Estimated by a model fitted to DFT

Formula; Method; Remark; Interface separation energy [J/m2]
cubic CoSi(100)/orthorhombic CoAsS(100) interface; ML-r2SCAN+rVV10; this method failed a lab check: work of separation; 1.73
C15 LuIr2(100)/orthorhombic Ta3N5(110) interface; ML-r2SCAN+rVV10; this method failed a lab check: work of separation; 3.04